Estimates for ideal, clean interfaces

crystal, theory, remark, work of separation [J m-2]
cubic CdF2(111) with a bcc W(111) overlayer, surrogate r2SCAN+rVV10, this method failed a lab check: work of separation, 1.6